ML-r²SCAN+rVV10 gives a neutral S vacancy in ordered GeTe0.5S0.5 (space group R3m, no. 160) (under sulfur-rich conditions) an E_f of 2.1 eV.
ML-r²SCAN+rVV10 gives a neutral Ba vacancy in Ba2PdH4 (space group Pnma, no. 62) (under barium-rich conditions) an E_f of 3.4 eV.
ML-r2SCAN predicts that a neutral Y vacancy in Y4HfN5 (space group I4/m) (Y-rich) has an E_f of 4.1 eV.
ML-r²SCAN+rVV10 predicts that a neutral La vacancy in La3Sc9Be4S23 (space group Cc, no. 9) (under lanthanum-rich conditions) has an E_f of 8.4 eV.